Task: estimate the ML-r²SCAN result for YSc5Ga6 (space group Immm, orthorhombic).
Answer: predicted Eg 0.00 eV